MnCr₂Se₃S (Cm), at 300 K
functional: ML-DFT-r2SCAN
lattice contribution to thermal conductivity in the isotopically pure limit: 4 W/m·K